# Neural-network predictions for known or invented materials

Calculations on Zr2Si on 4H-SiC(0001) with ML-r2SCAN yield an interface energy per unit area of 1.6 J/m^2.